Estimates for ideal, clean interfaces

| Crystal | Theory | Remark | Work of separation W_sep [J m-2] |
|---|---|---|---|
| CuAlS2 (101)/CaO (100) | estimated r²SCAN+rVV10 | - | 0.79 |
| FeNi3 (110)/Hf5Ge3 (10-10) | estimated r²SCAN+rVV10 | - | 4.14 |
| Pt2Si (100)/Tb2O2Te (103) | estimated r²SCAN+rVV10 | this method failed a lab check: work of separation | 1.42 |
| GdNbO4 (110)/KO (110) | estimated r²SCAN+rVV10 | - | 1.34 |
| PbTe (110)/YBO3 (100) | estimated r²SCAN+rVV10 | - | 0.98 |
| Bi2Te2S (0001)/GdVO4 (100) | estimated r²SCAN+rVV10 | - | 0.26 |
| Ti5Si3 (10-10)/Cu3Al (100) | estimated r²SCAN+rVV10 | - | 3.45 |
| Pt2Si (101)/TbPO4 (100) | estimated r²SCAN+rVV10 | this method failed a lab check: work of separation | 0.69 |